52.1ZnO·41.5MgO·6.4Ga2O3 glass; ML-r2SCAN+rVV10 (remark: a learned potential made the glass); ρ: 4.5 g/cm^3
Ge43Te25Se32 glass; ML-r2SCAN+D3 (remark: a learned potential made the glass); predicted band gap (tail states excluded): 1.2 eV
orthorhombic Li3InFe2O6 (P21212, no. 18); ML-DFT-r2SCAN; valence-band hole effective mass: 3 m_0
Ta2Si/ZnTe(001); ML-DFT-r2SCAN; interface energy: 1.5 J/m²
Rb3ScCr2S6 (C2/m); ML-DFT-HSE06; predicted electronic band gap: 2.7 eV
amorphous Si84Ti16 oxynitride with 5% N; ML-DFT-r2SCAN (remark: a learned potential made the glass); ΔE_f: -2.8 eV per atom
KNb0.5Ta0.5O3/CaSnO3 heterojunction on BaTiO3(001); an ML model of a dielectric-dependent hybrid + spin-orbit coupling (remark: this method failed a lab check); barrier height for electrons going from KTa0.5Nb0.5O3 to CaSnO3: 0.8 eV
tetragonal LaPtN (I4/mmm, no. 139), nitrogen vacancy (V_N) diffusion, path: the easiest; ML-r2SCAN on a learned potential's paths; diffusion barrier: 1.6 eV
monoclinic Ba3V4(PO4)6 (P21, no. 4); ML-r2SCAN+U; predicted electronic band gap: 1.3 eV
(311) cubic RbPd2F6 surface (Fd-3m, no. 227); ML-DFT-r2SCAN; workfunction: 6.0 eV
LiTaO3(11−20) covered by Pb(111); ML-r2SCAN+rVV10 (remark: this method failed a lab check); separation work: 0.4 J/m²
rhombohedral La3Nb2Cr2P2N6 (R3m, no. 160); ML-DFT-r2SCAN; formation energy from the elements: -1.3 eV per atom
Imma NiFe2O4(100) [spinel (110)] on top of Fm-3m CaO(100); ML-r2SCAN+rVV10 (remark: this method failed a lab check); ideal work of separation (W_sep): 1.0 J/m²
trigonal Sr21Ca7CdHg2Te31 (P-31m, no. 162); ML-r2SCAN and r2SCAN+rVV10; static k value: 13
(001) orthorhombic Y2Zn2InAsAu surface (Amm2, no. 38); ML-DFT-r2SCAN; workfunction: 3.9 eV
ScB2(10−11) covered by Ni(111); ML-r2SCAN+rVV10 (remark: this method failed a lab check); separation work: 3.9 J/m²
Ama2 Sr2SnS4(010) deposited on P42/mnm SnO2(110), coincidence cell 3; ML-r2SCAN+rVV10 with HSE06 band edges; barrier height for holes going from Sr2SnS4 to SnO2: 2.1 eV
(100) orthorhombic CaGd2O4 surface (Cmcm, no. 63); ML-DFT-r2SCAN; surface energy σ: 1.1 J/m²
SrAl4Sb2O12 (I4/m), (110) surface, from the bulk band edges; ML-DFT-HSE06; E_vac − E_VBM: 7.1 eV
TaCo2Ga/Ge(111); ML-DFT-r2SCAN; interface energy: 1.5 J/m²
YIr/β-Ga2O3(-201); ML-r2SCAN with HSE06 band edges (remark: this method failed a lab check); electron injection barrier: -0.2 eV
Pu8Mg8GeO4(AsO4)7F8 (C2), (001) surface; ML-DFT-r2SCAN; E_vac − E_VBM: 4.5 eV
LaMgInSn (Pmmm), neutral In vacancy, In-rich; ML-DFT-r2SCAN; E_f: 1.2 eV
F-43m ZnS(110) deposited on I-42d CuBS2(110); ML-r2SCAN+rVV10 with HSE06 band edges; barrier height for holes going from ZnS to CuBS2: -0.7 eV
monoclinic Tc3PoO6 (C2/m, no. 12); ML-DFT-HSE06; predicted electronic band gap: 0.1 eV
monoclinic C10H6N2O4 (C2/c, no. 15); ML-r2SCAN+rVV10; conduction-band effective mass: 5 m_0
monoclinic NaZnInMoN4 (Pc, no. 7); ML-DFT-HSE06; predicted electronic band gap: 2.9 eV
hexagonal Ag (P63/mmc, no. 194), single tin impurity atom; ML-DFT-r2SCAN; E_sol relative to the pure solute element: 0.0 eV
amorphous SiO2/HfO2 stack with an oxide layer whose cations are 50% germanium and 50% radium at a combined areal density of 3.6×10¹⁴ cm⁻²; ML-DFT-r2SCAN (remark: a learned potential made the glass; this method failed a lab check; the HfO2 is largely crystalline); threshold-voltage change (ΔV_TH): -0.78 V
K0.5Na0.5SbO3/BiScO3 on BiSc0.75In0.25O3(001); an ML model of a dielectric-dependent hybrid + spin-orbit coupling (remark: this method failed a lab check); barrier height for holes going from K0.5Na0.5SbO3 to BiScO3: -1.2 eV
Mo2CrFe3 (R-3m), Fe and Mo on each other's sites, charge: 0; ML-DFT-r2SCAN; defect formation energy E_form of a closely spaced antisite pair: 0.4 eV
Pna21 ZnCl2(110) on top of Cmcm InVO4(112); ML-r2SCAN+rVV10 (remark: this method failed a lab check); ideal work of separation (W_sep): 0.8 J/m²